ML-DFT (r2SCAN) predicts that V3Mn4Ga (Im-3m) has a density of states at the Fermi energy of 0.42 per eV per atom.

ML-DFT (r2SCAN) gives YNiRu2Ga4 (R-3m) a density of states at the Fermi energy of 0.47 per eV per atom.